| crystal | space group | functional | remark | highest optical phonon frequency at Γ [cm^-1] |
|---|---|---|---|---|
| C24H22N8O8Zn | P-1, triclinic | ML-r²SCAN+rVV10 | without LO-TO splitting | 3449 |
| SrSn(H2AsO2)6 | R-3 | ML-r²SCAN+rVV10 | without LO-TO splitting | 2798 |
| Ba2Cr2O8Sr | P1, triclinic | ML-r²SCAN+U | without LO-TO splitting | 869 |
| PSr | P4bm, tetragonal | ML-r²SCAN+rVV10 | without LO-TO splitting | 436 |
| HgSeS3 | P31 | ML-r²SCAN+rVV10 | without LO-TO splitting | 407 |
| N4P2Zn | I-4, tetragonal | ML-r²SCAN | without LO-TO splitting | 1137 |
| Te4Zr | P4/mcc, tetragonal | ML-r²SCAN+rVV10 | without LO-TO splitting | 210 |
| BrLiO3 | P6_3, hexagonal | ML-r²SCAN | without LO-TO splitting | 824 |